Surrogate-model predictions for known or invented materials (not calculations).

## PtSi on BeTe(110)
ML-DFT-r2SCAN results
interfacial energy: 1.02 J/m^2

## PdIn on AlP(001)
ML-DFT-r2SCAN results
interfacial energy: 0.97 J/m^2

## VGe2 on In2AsP(001)
ML-DFT-r2SCAN results
interfacial energy: 1.05 J/m^2

## Pt2Si on In2AsP(110)
ML-DFT-r2SCAN results
interfacial energy: 0.74 J/m^2

## V3Pt on CdTe(110)
ML-DFT-r2SCAN results
interfacial energy: 1.35 J/m^2

## LuSi on InAlAs2(001)
ML-DFT-r2SCAN results
interfacial energy: -0.10 J/m^2

## Pt3Si on GaAs(110)
ML-DFT-r2SCAN results
interfacial energy: 0.46 J/m^2

## NiGe on AlGaAs2(110)
ML-DFT-r2SCAN results
interfacial energy: 1.13 J/m^2

## LaPd5 on AlSb(001)
ML-DFT-r2SCAN results
interfacial energy: -0.69 J/m^2

## C49-TiSi2 on β-Ga2O3(100)
ML-DFT-r2SCAN results
interfacial energy: -1.55 J/m^2

## YPt2 on InAlAs2(110)
ML-DFT-r2SCAN results
interfacial energy: 0.38 J/m^2

## Ti3Cu4 on diamond(100)
ML-DFT-r2SCAN results
interfacial energy: 2.63 J/m^2